Approximate values: calculated results with some random noise added.

With the approximate r²SCAN functional, the migration barrier (within the (0 0 1) plane) for diffusion of interstitial Hf in WS2 (P63/mmc, hexagonal, bulk 2H, charge state 0) (remark: In r2SCAN a form with the displaced host atom further from the guest, or the host further rearranged, lies up to 0.2 eV below the lowest compact form; If the spin changes on the way, to 2 unpaired electrons, the barrier in r2SCAN could be as low as 0.64 eV; If the spin changes on the way, to 2 unpaired electrons, the barrier in HSE06 could be as low as 0.69 eV) works out to about 0.46 eV.
In approximate HSE06, the migration barrier (along [1 0 0]) associated with diffusion of interstitial Fe in ordered Hf0.5Zr0.5O2 (Pc, monoclinic, ordered ferroelectric, charge state +3, unpaired electrons: 1) (remark: If the spin changes on the way, to 3 unpaired electrons, the barrier in r2SCAN in the smaller cell could be as low as 2.37 eV; If the spin changes on the way, to 5 unpaired electrons, the barrier in r2SCAN could be as low as 2.23 eV; If the spin changes on the way, to 5 unpaired electrons, the barrier in HSE06 could be as low as 2.06 eV) is about 3.09 eV.
Estimated migration barrier (along [0 0 1]) for diffusion of interstitial Cl in GeO2 (P3121, trigonal, α-quartz, charge state +1) (approximate r²SCAN): about 0.76 eV.
With approximate r²SCAN, the migration barrier (within the (0 0 1) plane) for diffusion of interstitial Ta in BeO (P63mc, hexagonal, wurtzite, charge state +2, unpaired electrons: 1) is about 1.7 eV.
The approximate r²SCAN result for the migration barrier (within the (0 0 1) plane) of diffusion of the Ni_Ta-V_Ta complex in TaN (P-6m2, hexagonal, WC-type) is about 2.96 eV.
If approximate HSE06 is used for P migration by the interstitial mechanism in Si2N2O (Cmc21, orthorhombic, charge +1), the resulting migration barrier (along [0 0 1]) is 0.90 eV.
Based on approximate HSE06, the migration barrier (along [0 1 0]) for diffusion of interstitial Zr in YF3 (Pnma, orthorhombic, orthorhombic, charge state +4) (remark: The lowest form's or the saddle's largest moves, in the smaller cell and then in HSE06, add up to over 0.8 Å, so HSE06's value is less sure) is estimated at 0.9 eV.
The predicted migration barrier (in all three dimensions) for diffusion of the Hf_In-V_In complex in InP (F-43m, cubic, zinc-blende, charge state -2), using approximate HSE06, is about 1.49 eV.
With exchange and correlation described by approximate r²SCAN, the migration barrier (along [0 0 1]) for diffusion of interstitial Pt in SnO2 (P42/mnm, tetragonal, rutile, charge state +2) is 0.9 eV.
Here the migration barrier (along [0 0 1]) for Ca migration by the interstitial mechanism in ZrSiO4 (I41/amd, zircon-type, charge +2) is given by approximate r²SCAN as 0.24 eV.
For diffusion of the Zr_Ta-V_Ta complex in TaN (P-6m2, hexagonal, WC-type), the migration barrier (in all three dimensions) at the approximate r²SCAN level of theory is 4.65 eV.
In the case of diffusion of interstitial Ge in Sc2O3 (Ia-3, cubic, bixbyite, charge state 0), the migration barrier (in all three dimensions) from approximate HSE06 is about 1.1 eV.
Density functional theory with approximate HSE06 puts the migration barrier (along [0 0 1]) for diffusion of interstitial Ti in Ga2O3 (C2/m, monoclinic, β-phase, charge state +4) at about 0.72 eV.
In this work, the migration barrier (in all three dimensions) for diffusion of interstitial Sn in C (Fd-3m, cubic, diamond-cubic, charge state 0, unpaired electrons: 2) (remark: If the spin changes on the way, to 0 unpaired electrons, the barrier in r2SCAN could be as low as 5.76 eV; If the spin changes on the way, to 0 unpaired electrons, the barrier in HSE06 could be as low as 5.79 eV; In r2SCAN, in the smaller cell, this record's own spin lies at only 5.92 eV at the highest saddle of the path with 0 unpaired electrons) at the approximate HSE06 level is 7.3 eV.
For diffusion of interstitial B in HfSiO4 (I41/amd, tetragonal, zircon-type, charge state +3), the approximate r²SCAN migration barrier (along [0 0 1]) is about 0.54 eV.
Note on diffusion of interstitial Sb in GaN (P63mc, hexagonal, wurtzite, charge state +3) (remark: In r2SCAN another form that isn't compact lies up to 0.1 eV below the one that the barrier counts from): migration barrier (within the (0 0 1) plane) with approximate HSE06 is 1.4 eV.
